Estimates for ideal, clean interfaces

## film of orthorhombic LaAsTe (001) on zircon-type TaBO4 (110)
ML-predicted r2SCAN+rVV10 results
work per unit area to separate the interface into two free surfaces: 1.09 J m-2

## film of β′-NbRu (101) on fcc Rh (110)
ML-predicted r2SCAN+rVV10 results
work per unit area to separate the interface into two free surfaces: 5.18 J m-2